Machine-learning estimates, not calculations

face-centered cubic lead(100) with a MgCu2-type YNi2(111) overlayer by surrogate r2SCAN+rVV10 -> ideal work of separation 2.26 J/m2
P63/mmc Sr(10-10) on Pnnm CaBr2(100) by surrogate r2SCAN+rVV10 (remark: this method failed a lab check: work of separation) -> ideal work of separation 0.44 J/m2